- Ni7PdPt3 (space group P1): ML-r²SCAN real part of the dielectric function at 633 nm -14.5
- Ti2Re2C2N (space group P-3m1): ML-r²SCAN real part of the dielectric function at 633 nm 9.3